Properties predicted by machine learning for materials that may not exist.

1. orthorhombic AcAl$_3$Cu$_6$Sr$_2$(010) surface (Cmcm, No. 63): ML-r2SCAN vacuum work function 2.70 eV
2. Y$_2$C contact to SiGe(110): ML-r2SCAN interfacial energy -0.66 J m-2
3. Al$_3$Sn gate on a-ZrO$_2$: ML-r2SCAN (remark: a learned potential made the glass) unrelaxed work of separation 1.81 J m-2
4. hexagonal S$_2$W (P6$_3$/mmc, No. 194), substitutional Rh impurity at the S site: ML-HSE06 (remark: further charges may be stable) transition level ε(-1/0) measured from the VBM 0.83 eV
5. cubic Bi$_3$Cr$_4$O$_2$S$_2$Y$_3$(110) surface (Fm$\bar{3}$m, No. 225): ML-RPBE RPBE adsorption energy of OH -1.55 eV
6. monoclinic AgCoSn$_4$ (C2/c, No. 15): ML-r2SCAN free-carrier plasma frequency 3.61 eV
7. hexagonal Mg(0001) on monoclinic NiWO$_4$(010): ML-r²SCAN+rVV10 with HSE06 band edges (remark: this method failed a lab check) n-type SBH 0.48 eV
8. Fe8O9(OH)6 (C2): ML-r²SCAN+U hole effective mass 4.6 mₑ
9. amorphous nickel-palladium-phosphorus-nitrogen (62 at.% Ni, 21 at.% Pd, 6 at.% P and 11 at.% N): ML-r2SCAN (remark: a learned potential made the glass; the modulus is about 15% above a fully relaxed glass's) elastic modulus 102 GPa
10. orthorhombic B$_4$CdO$_7$ (Pmn2$_1$, No. 31), O-site vacancy: ML-HSE06 (remark: further charges may be stable) transition level ε(-1/0) measured from the VBM 4.79 eV
11. monoclinic AlNi$_3$O$_6$(100) surface (P2$_1$/m, No. 11): ML-r²SCAN+U E$_{vac}$ − E$_{VBM}$ 6.39 eV
12. Gd4Lu6Ni5Sn5O30 (P21/c): ML-HSE06 clamped-ion dielectric permittivity ε(∞) 4.15